## Ir3Re in contact with amorphous HfO2
ML-DFT (r2SCAN) results
remark: a learned potential made the glass
unrelaxed W_sep: 1.99 J m-2

## Tc3Sr in contact with amorphous Al2O3
ML-DFT (r2SCAN) results
remark: a learned potential made the glass
unrelaxed W_sep: 2.02 J m-2

## crystalline BaLu in contact with amorphous HfSiO4, interfacial oxygen 4.5 nm⁻²
ML-DFT (r2SCAN) results
remark: a learned potential made the glass
unrelaxed W_sep: 2.71 J m-2

## Au3Pd on amorphous HfO2 with 2 O/nm² between them
ML-DFT (r2SCAN) results
remark: a learned potential made the glass
unrelaxed W_sep: 1.85 J m-2

## crystalline Ta3ZrN4 in contact with amorphous Al2O3, interfacial oxygen 2 nm⁻²
ML-DFT (r2SCAN) results
remark: a learned potential made the glass
unrelaxed W_sep: 1.72 J m-2

## MnAl in contact with amorphous HfO2
ML-DFT (r2SCAN) results
remark: a learned potential made the glass
unrelaxed W_sep: 1.99 J m-2

## crystalline Ti3Ir in contact with amorphous HfO2
ML-DFT (r2SCAN) results
remark: a learned potential made the glass
unrelaxed W_sep: 4.31 J m-2

## largely disordered TiZr in contact with amorphous HfSiO4, interfacial oxygen 7 nm⁻²
ML-DFT (r2SCAN) results
remark: a learned potential made the glass
unrelaxed W_sep: 2.23 J m-2

## CaLa in contact with amorphous HfO2, interfacial oxygen 7 nm⁻²
ML-DFT (r2SCAN) results
remark: a learned potential made the glass
unrelaxed W_sep: 3.25 J m-2

## crystalline Ti3Au in contact with amorphous ZrO2, interfacial oxygen 4.5 nm⁻²
ML-DFT (r2SCAN) results
remark: a learned potential made the glass
unrelaxed W_sep: 4.16 J m-2

## largely disordered SrNb in contact with amorphous HfO2
ML-DFT (r2SCAN) results
remark: a learned potential made the glass
unrelaxed W_sep: 3.16 J m-2

## crystalline Ni3W in contact with amorphous HfO2
ML-DFT (r2SCAN) results
remark: a learned potential made the glass
unrelaxed W_sep: 2.40 J m-2

## crystalline MoZn on amorphous HfO2
ML-DFT (r2SCAN) results
remark: a learned potential made the glass
unrelaxed W_sep: 1.86 J m-2

## Sr3Re on amorphous SiO2
ML-DFT (r2SCAN) results
remark: a learned potential made the glass
unrelaxed W_sep: 2.78 J m-2

## crystalline Tc on amorphous ZrO2 with 4.5 O/nm² between them
ML-DFT (r2SCAN) results
remark: a learned potential made the glass
unrelaxed W_sep: 2.46 J m-2

## Zr3Ga in contact with amorphous HfSiO4
ML-DFT (r2SCAN) results
remark: a learned potential made the glass
unrelaxed W_sep: 2.25 J m-2